Estimated by a model fitted to DFT

We ran surrogate r2SCAN on vacancy-mediated nickel diffusion on the gallium sublattice in GaSb (q=+2) and found that its migration barrier is 1.6 eV. We ran surrogate r2SCAN on Te(i) diffusion in ZnSe (q=0) and found that its migration barrier is 0.66 eV. When the sulfur-zirconium pair (S(O)–Zr(In)) in bixbyite In2O3 (space group Ia-3, no. 206) is calculated with surrogate HSE06, the association energy for (S(O)–Zr(In))••••••• from S(O)•••••• + Zr(In)• (> 0 is attractive) is -1.63 eV. When Ag on Ga's site next to a vacancy of Ga in zinc-blende GaP (space group F-43m) is calculated with ML-estimated HSE06, the association energy for (Ag(Ga)–V(Ga))′′′ from Ag(Ga)′ + V(Ga)′′ (> 0 is attractive) is 0.11 eV.